Formula & Space group & Functional & States at Fermi level with spin-orbit coupling [per eV per atom] \\
\hline
In2Mg5 & Ibam, #72 & ML-r²SCAN & 0.348 \\
Ag8InMg3 & R3m, #160 & ML-r²SCAN & 0.354 \\